Neural-network predictions for possibly hypothetical materials

ML-r²SCAN predicts that the a-ZrO₂/largely disordered PbRh interface, with 7 O/nm² at the interface (remark: a learned potential made the glass; this method failed a lab check) has an effective work function of 5.37 eV.